{"compound": "film of Ta2Si(101) (I4/mcm) on Bi2TeO6(010) (Cmce)", "method": "ML-r2SCAN+rVV10 with HSE06 band edges", "remark": "this method failed a lab check", "ΦBn [eV]": 0.29}
{"compound": "film of YIr2(111) (Fd-3m) on RbLaS2(10-14) (R-3m)", "method": "ML-r2SCAN+rVV10 with HSE06 band edges", "remark": "this method failed a lab check", "ΦBn [eV]": 0.61}
{"compound": "Pnma NiSi(001) on Cmcm CaPtO3(010)", "method": "ML-r2SCAN+rVV10 with HSE06 band edges", "remark": "this method failed a lab check", "ΦBn [eV]": 0.90}
{"compound": "film of ScAl3(111) (Pm-3m) on CaCO3(0001) (R-3c)", "method": "ML-r2SCAN+rVV10 with HSE06 band edges", "remark": "this method failed a lab check", "ΦBn [eV]": 2.91}
{"compound": "Fddd TiSi2(001) on P63mc ZnO(10-10)", "method": "ML-r2SCAN+rVV10 with HSE06 band edges", "remark": "this method failed a lab check", "ΦBn [eV]": -0.10}
{"compound": "P4/mcc NbTe4(110) on Fdd2 Sr3P4(010)", "method": "ML-r2SCAN+rVV10 with HSE06 band edges", "remark": "this method failed a lab check", "ΦBn [eV]": 0.85}
{"compound": "film of ZrAl3(001) (I4/mmm) on AlGaN2(100) (Pmc21) [wurtzite (11-20)], fit 2", "method": "ML-r2SCAN+rVV10 with HSE06 band edges", "remark": "this method failed a lab check", "ΦBn [eV]": 1.71}
{"compound": "film of CoAl(100) (Pm-3m) on CaF2(111) (Fm-3m)", "method": "ML-r2SCAN+rVV10 with HSE06 band edges", "remark": "this method failed a lab check", "ΦBn [eV]": 2.58}
{"compound": "film of LaZn5(10-10) (P6/mmm) on AlN(10-10) (P63mc)", "method": "ML-r2SCAN+rVV10 with HSE06 band edges", "remark": "this method failed a lab check", "ΦBn [eV]": 2.72}
{"compound": "film of WN(0001) (P-6m2) on ZnTiO3(0001) (R-3)", "method": "ML-r2SCAN+rVV10 with HSE06 band edges", "remark": "this method failed a lab check", "ΦBn [eV]": 0.62}
{"compound": "film of ZrMo2(110) (Fd-3m) on HfS2(0001) (P-3m1)", "method": "ML-r2SCAN+rVV10 with HSE06 band edges", "remark": "this method failed a lab check", "ΦBn [eV]": 0.25}
{"compound": "film of Zr3Te(100) (I-4) on MgF2(101) (P42/mnm)", "method": "ML-r2SCAN+rVV10 with HSE06 band edges", "remark": "this method failed a lab check", "ΦBn [eV]": 2.09}
{"compound": "film of Al(111) (Fm-3m) on ZnO2H2(001) (P212121)", "method": "ML-r2SCAN+rVV10 with HSE06 band edges", "remark": "this method failed a lab check", "ΦBn [eV]": 0.82}
{"compound": "Pm-3m NiAl(110) on P21/c Ba3P14(010)", "method": "ML-r2SCAN+rVV10 with HSE06 band edges", "remark": "this method failed a lab check", "ΦBn [eV]": 0.90}
{"compound": "R-3m MoB2(01-12) on P42/mbc SeO2(100)", "method": "ML-r2SCAN+rVV10 with HSE06 band edges", "remark": "this method failed a lab check", "ΦBn [eV]": 2.32}
{"compound": "film of HfB12(110) (Fm-3m) on Mg2Ge(110) (Fm-3m)", "method": "ML-r2SCAN+rVV10 with HSE06 band edges", "remark": "this method failed a lab check", "ΦBn [eV]": 0.16}
{"compound": "film of TiSi(110) (Pnma) on Bi2Se3O10(100) (C2/c)", "method": "ML-r2SCAN+rVV10 with HSE06 band edges", "remark": "this method failed a lab check", "ΦBn [eV]": 1.33}
{"compound": "film of PrMg2(100) (Fd-3m) on As2Te3(001) (C2/m)", "method": "ML-r2SCAN+rVV10 with HSE06 band edges", "remark": "this method failed a lab check; 4f levels left out", "ΦBn [eV]": 0.12}
{"compound": "film of Ti2N(210) (P42/mnm) on AlSb(110) (F-43m)", "method": "ML-r2SCAN+rVV10 with HSE06 band edges", "remark": "this method failed a lab check", "ΦBn [eV]": 0.92}
{"compound": "film of Ru5Si3(110) (Pbam) on Al4C3(0001) (R-3m)", "method": "ML-r2SCAN+rVV10 with HSE06 band edges", "remark": "this method failed a lab check", "ΦBn [eV]": 0.90}
{"compound": "film of ZrN(100) (Fm-3m) on Ge2ON2(110) (Cmc21)", "method": "ML-r2SCAN+rVV10 with HSE06 band edges", "remark": "this method failed a lab check", "ΦBn [eV]": 1.20}
{"compound": "film of Co2Si(001) (Pnma) on ZnAs2(100) (P21/c)", "method": "ML-r2SCAN+rVV10 with HSE06 band edges", "remark": "this method failed a lab check", "ΦBn [eV]": 0.54}
{"compound": "film of NiAl(111) (Pm-3m) on CaGeN2(001) (I-42d)", "method": "ML-r2SCAN+rVV10 with HSE06 band edges", "remark": "this method failed a lab check", "ΦBn [eV]": 2.07}
{"compound": "Im-3m W(110) on R-3m RbYS2(10-14)", "method": "ML-r2SCAN+rVV10 with HSE06 band edges", "remark": "this method failed a lab check", "ΦBn [eV]": 0.50}